Output of a DFT surrogate for possibly hypothetical materials:

Within ML-r²SCAN+rVV10, 2L-AlSiTe₃ (remark: this method failed a lab check) is found to have a work of adhesion (W_ad) of 0.246 J m-2.
bilayer PTeO4(OH) was studied in ML-r²SCAN+rVV10 (remark: this method failed a lab check), where its work of adhesion (W_ad) equals 0.359 J m-2.
Within ML-r²SCAN+rVV10, bilayer MgMnSe4 (remark: this method failed a lab check) is found to have a work of adhesion (W_ad) of 0.361 J m-2.
2L-P₂Te₂Se was studied in ML-r²SCAN+rVV10 (remark: this method failed a lab check), where its work of adhesion (W_ad) equals 0.330 J m-2.
Within ML-r²SCAN+rVV10, 2L-MgGa₂Se₄ (remark: this method failed a lab check) is found to have a work of adhesion (W_ad) of 0.246 J m-2.
2L-ZrTe₂ was studied in ML-r²SCAN+rVV10 (remark: this method failed a lab check), where its work of adhesion (W_ad) equals 0.323 J m-2.
Within ML-r²SCAN+rVV10, 2L-CrPSe₄ (remark: this method failed a lab check) is found to have a work of adhesion (W_ad) of 0.266 J m-2.
2L-Hf₂PtS₆ was studied in ML-r²SCAN+rVV10 (remark: this method failed a lab check), where its work of adhesion (W_ad) equals 0.292 J m-2.
the CuBiP₂Se₆ homobilayer (parent space group 148) was studied in ML-r²SCAN+rVV10 (remark: this method failed a lab check), where its work of adhesion (W_ad) equals 0.271 J m-2.
Within ML-r²SCAN+rVV10, 2L-Nb₃MoS₈ (remark: this method failed a lab check) is found to have a work of adhesion (W_ad) of 0.376 J m-2.
Within ML-r²SCAN+rVV10, 2L-CuS (remark: this method failed a lab check) is found to have a work of adhesion (W_ad) of 0.382 J m-2.
Within ML-r²SCAN+rVV10, bilayer VNi2Te3 (remark: this method failed a lab check) is found to have a work of adhesion (W_ad) of 0.357 J m-2.
Within ML-r²SCAN+rVV10, bilayer InCl3 (remark: this method failed a lab check) is found to have a work of adhesion (W_ad) of 0.170 J m-2.
Within ML-r²SCAN+rVV10, 2L-VAgP₂S₆ (remark: this method failed a lab check) is found to have a work of adhesion (W_ad) of 0.249 J m-2.
Within ML-r²SCAN+rVV10, bilayer ZrTe2Br2 (remark: this method failed a lab check) is found to have a work of adhesion (W_ad) of 0.234 J m-2.
Within ML-r²SCAN+rVV10, 2L-Ga₂Se₃O₁₀ (remark: this method failed a lab check) is found to have a work of adhesion (W_ad) of 0.407 J m-2.
2L-TaO₂I was studied in ML-r²SCAN+rVV10 (remark: this method failed a lab check), where its work of adhesion (W_ad) equals 0.275 J m-2.
2L-TaRhTe₄ was studied in ML-r²SCAN+rVV10 (remark: this method failed a lab check), where its work of adhesion (W_ad) equals 0.356 J m-2.
Within ML-r²SCAN+rVV10, 2L-Hf₃IrS₈ (remark: this method failed a lab check) is found to have a work of adhesion (W_ad) of 0.317 J m-2.
2L-PtTe was studied in ML-r²SCAN+rVV10 (remark: this method failed a lab check), where its work of adhesion (W_ad) equals 0.712 J m-2.
Within ML-r²SCAN+rVV10, 2L-KRe₂O₄H₇ (remark: this method failed a lab check) is found to have a work of adhesion (W_ad) of 0.447 J m-2.
Within ML-r²SCAN+rVV10, 2L-ZnC₄H₂O₄(H₂O)₂ (remark: this method failed a lab check) is found to have a work of adhesion (W_ad) of 0.621 J m-2.
2L-NbS₂Br₂ was studied in ML-r²SCAN+rVV10 (remark: this method failed a lab check), where its work of adhesion (W_ad) equals 0.224 J m-2.
Within ML-r²SCAN+rVV10, 2L-TaPd₂Te₃ (remark: this method failed a lab check) is found to have a work of adhesion (W_ad) of 0.367 J m-2.